A fitted model's guesses for materials that may not exist (not first-principles results):

IrSe2 in P-3m1 / ML-r2SCAN / elastic shear modulus: 23 GPa
Zr3In contact on c-BN (001) / ML-r²SCAN with HSE06 band edges (remark: this method failed a lab check) / Schottky barrier Φn: 3.1 eV